# Properties predicted by machine learning for materials that may not exist (not simulated directly)

Calculations on Np1 O5 Se1 [C2/c, No. 15] with ML-r2SCAN yield a predicted band gap of 1.22 eV.